Machine-learning estimates, not calculations

P6/mmm ThIr5(11-21) on Im-3m W(111) by ML-predicted r2SCAN+rVV10 => separation work 5.2 J m⁻²
YPtSb(100) with a Ba2Nb5O9(001) overlayer by ML-predicted r2SCAN+rVV10 (remark: this method failed a lab check: work of separation) => separation work 1 J m⁻²